At the ML-RPBE level, the (001) surface of Ti3TaIr12 in P4/mmm shows an adsorption energy of H by RPBE of -0.59 eV.
According to ML-BEEF-vdW, on RPBE's structures, a (10-2) slab of Hf9Sn2N3O2 in C2, #5 has an adsorption energy of N by BEEF-vdW of -2.76 eV.